{"formula": "Ga₂Al₆Sc₃Hf", "sg": "C2/m", "xc": "ML-HSE06", "estimated band gap [eV]": 0.00}
{"formula": "Mo₅MnY₁₈O₃₆", "sg": "P-42m", "xc": "ML-HSE06", "estimated band gap [eV]": 1.64}
{"formula": "Cu₇ZnS₆", "sg": "Pnnm", "xc": "ML-HSE06", "estimated band gap [eV]": 0.00}
{"formula": "LiBiO2", "sg": "P4/mnc", "xc": "ML-HSE06", "estimated band gap [eV]": 2.12}
{"formula": "TiIn₂MgO₆", "sg": "C2", "xc": "ML-HSE06", "estimated band gap [eV]": 4.10}
{"formula": "ordered Sr₀.₅Ca₀.₅Te₀.₅Se₀.₅", "sg": "R3m", "xc": "ML-DD-RSH-CAM with spin-orbit coupling", "estimated band gap [eV]": 2.68}
{"formula": "BiAgTi₃BaO₉", "sg": "P1", "xc": "ML-HSE06", "estimated band gap [eV]": 3.59}
{"formula": "Bi₃Sc₄As", "sg": "Cmmm", "xc": "ML-HSE06", "estimated band gap [eV]": 0.00}
{"formula": "VThSe₃", "sg": "Pnma", "xc": "ML-HSE06", "estimated band gap [eV]": 1.46}
{"formula": "N₂H₇VO₅W", "sg": "Cc", "xc": "ML-HSE06", "estimated band gap [eV]": 4.10}
{"formula": "PuCa₃Na₂S₆", "sg": "C2/m", "xc": "ML-HSE06", "estimated band gap [eV]": 1.91}
{"formula": "C8H15ClFNO4", "sg": "P-1", "xc": "ML-HSE06", "estimated band gap [eV]": 6.29}